Machine-learning estimates, not calculations

Within surrogate r2SCAN+rVV10, the Mo2B(211) (I4/mcm)/HfSi(110) (Pnma) interface is found to have a work of separation of 3.58 J/m².
Within surrogate r2SCAN+rVV10, the Ni(110) (Fm-3m)/W5Si3(110) (I4/mcm) interface is found to have a work of separation of 5.29 J/m².
the BaTe3(101) (P-42_1m)/CaCd2Sb2(0001) (P-3m1) interface was studied in surrogate r2SCAN+rVV10, where its work of separation equals 0.52 J/m².
the interface between Pb(001) and Li2O(110) was studied in surrogate r2SCAN+rVV10 (remark: this method failed a lab check: a work of adhesion's change between two substrates), where its work of separation equals 0.46 J/m².
NiAl(110) on NiSi2(111) (fluorite structure) was studied in surrogate r2SCAN+rVV10 (remark: this method has passed no lab check, and failed one on pairs that react), where its work of separation equals 2.47 J/m².
Pnma SrH2(011) on I-42m Cu2ZnGeSe4(101) was studied in surrogate r2SCAN+rVV10, where its work of separation equals 1.04 J/m².
the LuS(100) (Fm-3m)/Ti5Se4(110) (I4/m) interface was studied in surrogate r2SCAN+rVV10, where its work of separation equals 0.96 J/m².
Within surrogate r2SCAN+rVV10, the C(0001) (P6_3/mmc)/ScAlN2(010) (Pmc2_1) [wurtzite (10-10)] interface (remark: this method failed a lab check: work of separation) is found to have a work of separation of 0.58 J/m².
Within surrogate r2SCAN+rVV10, the RbCl(100) (Fm-3m)/AuBr(001) (P4_2/ncm) interface is found to have a work of separation of 0.16 J/m².
P-62m Pt2Ge(10-10) on P-62m Pd2Si(10-10) was studied in surrogate r2SCAN+rVV10, where its work of separation equals 3.98 J/m².
Im-3m Cs(110) on P63/mmc Zn(0001) was studied in surrogate r2SCAN+rVV10, where its work of separation equals 0.64 J/m².
the AlInN2(010) (Pmc2_1) [wurtzite (10-10)]/SnS2(0001) (P-3m1) interface was studied in surrogate r2SCAN+rVV10, where its work of separation equals 0.53 J/m².
the Ni(111) (Fm-3m)/MgTiO3(01-12) (R-3) interface was studied in surrogate r2SCAN+rVV10 (remark: this method failed a lab check: work of separation), where its work of separation equals 1.41 J/m².
Within surrogate r2SCAN+rVV10, the Pd3Sn(111) (Pm-3m)/NbRh3(111) (Pm-3m) interface is found to have a work of separation of 4.23 J/m².
the HfTe5(010) (Cmcm)/Be(10-11) (P6_3/mmc) interface was studied in surrogate r2SCAN+rVV10, where its work of separation equals 0.45 J/m².
Within surrogate r2SCAN+rVV10, the MgTiO3(01-12) (R-3)/ZnSnF6(01-12) (R-3) interface is found to have a work of separation of 1.21 J/m².